Machine-learning estimates for possibly hypothetical materials.

- I41/amd Sn(110) on P-6m2 NbN(10-10): ML-r2SCAN+rVV10 work function difference (Sn minus NbN) -1.11 eV
- orthorhombic SrSn(010) on a cubic TaN(100) substrate: ML-r2SCAN+rVV10 work function difference (SrSn minus TaN) -1.02 eV
- fcc Pt(110) on a tetragonal W5Si3(110) substrate: ML-r2SCAN+rVV10 work function difference (Pt minus W5Si3) 0.80 eV
- δ-NbN(100) on a TiSi2(001) (Cmcm) substrate, coincidence cell 2: ML-r2SCAN+rVV10 work function difference (NbN minus TiSi2) -1.39 eV